{"formula": "(Al2O3)0.66(Ta2O5)0.34 glass", "xc": "ML-r2SCAN+rVV10", "remark": "a learned potential made the glass", "Young's modulus [GPa]": 128}
{"formula": "Zr0.53Ti0.47O1.61N0.26 glass", "xc": "ML-r2SCAN+rVV10", "remark": "a learned potential made the glass", "Young's modulus [GPa]": 142}
{"formula": "amorphous Si77H23 at 1.936 g/cm³", "xc": "ML-r2SCAN+rVV10", "remark": "a learned potential made the glass", "Young's modulus [GPa]": 72}
{"formula": "non-crystalline Co68B20P12 (at.%)", "xc": "ML-r2SCAN", "remark": "a learned potential made the glass; the modulus is about 15% above a fully relaxed glass's", "Young's modulus [GPa]": 185}
{"formula": "non-crystalline Ni38W36Ir5P21 (at.%)", "xc": "ML-r2SCAN", "remark": "a learned potential made the glass; the modulus is about 15% above a fully relaxed glass's", "Young's modulus [GPa]": 180}
{"formula": "(TiO2)0.788(Ta2O5)0.109(Nb2O5)0.103 glass", "xc": "ML-r2SCAN+rVV10", "remark": "a learned potential made the glass", "Young's modulus [GPa]": 106}
{"formula": "non-crystalline Nb48Co32P20 (at.%)", "xc": "ML-r2SCAN", "remark": "a learned potential made the glass; the modulus is about 15% above a fully relaxed glass's", "Young's modulus [GPa]": 170}
{"formula": "amorphous Al59Si28Y13 oxynitride with 26% N", "xc": "ML-r2SCAN+rVV10", "remark": "a learned potential made the glass", "Young's modulus [GPa]": 147}
{"formula": "non-crystalline Cu66Ti34 (at.%)", "xc": "ML-r2SCAN", "remark": "a learned potential made the glass; the modulus is about 15% above a fully relaxed glass's", "Young's modulus [GPa]": 100}
{"formula": "(HfO2)0.718(Sc2O3)0.167(Al2O3)0.115 glass", "xc": "ML-r2SCAN+rVV10", "remark": "a learned potential made the glass", "Young's modulus [GPa]": 148}
{"formula": "amorphous Ge39In13Se48", "xc": "ML-r2SCAN+rVV10", "remark": "a learned potential made the glass", "Young's modulus [GPa]": 34.8}
{"formula": "SiO2–HfO2 glass (53 mol% SiO2, 47 mol% HfO2)", "xc": "ML-r2SCAN+rVV10", "remark": "a learned potential made the glass", "Young's modulus [GPa]": 87}
{"formula": "(B2O3)0.449(TiO2)0.551 glass", "xc": "ML-r2SCAN+rVV10", "remark": "a learned potential made the glass", "Young's modulus [GPa]": 61}
{"formula": "amorphous Si77B23 oxide", "xc": "ML-r2SCAN+rVV10", "remark": "a learned potential made the glass", "Young's modulus [GPa]": 52.0}
{"formula": "Ge23As27Te11Se39 glass (at.%)", "xc": "ML-r2SCAN+rVV10", "remark": "a learned potential made the glass", "Young's modulus [GPa]": 20.3}
{"formula": "Zr0.47Sr0.25Hf0.2La0.08O0.89N0.55 glass", "xc": "ML-r2SCAN+rVV10", "remark": "a learned potential made the glass", "Young's modulus [GPa]": 103}
{"formula": "(Nb2O5)0.389(TiO2)0.611 glass", "xc": "ML-r2SCAN+rVV10", "remark": "a learned potential made the glass", "Young's modulus [GPa]": 87}
{"formula": "amorphous Zr76Ca13Si11 oxide", "xc": "ML-r2SCAN+rVV10", "remark": "a learned potential made the glass", "Young's modulus [GPa]": 121}
{"formula": "(SnO2)0.424(ZnO)0.4(Ga2O3)0.176 glass", "xc": "ML-r2SCAN+rVV10", "remark": "a learned potential made the glass", "Young's modulus [GPa]": 116}
{"formula": "Al45Si45H10 glass (at.%, density 2.197 g/cm³)", "xc": "ML-r2SCAN+rVV10", "remark": "a learned potential made the glass", "Young's modulus [GPa]": 94}
{"formula": "amorphous Te76Ti16Bi4Si4 oxide", "xc": "ML-r2SCAN+rVV10", "remark": "a learned potential made the glass", "Young's modulus [GPa]": 50.1}
{"formula": "HfO2–Sc2O3–SiO2 glass (94.3 mol% HfO2, 3.6 mol% Sc2O3, 2.1 mol% SiO2)", "xc": "ML-r2SCAN+rVV10", "remark": "a learned potential made the glass", "Young's modulus [GPa]": 149}
{"formula": "(ZrO2)0.428(SiO2)0.416(La2O3)0.156 glass", "xc": "ML-r2SCAN+rVV10", "remark": "a learned potential made the glass", "Young's modulus [GPa]": 92}
{"formula": "amorphous Cu52Si35Nb13", "xc": "ML-r2SCAN", "remark": "a learned potential made the glass; the modulus is about 15% above a fully relaxed glass's", "Young's modulus [GPa]": 128}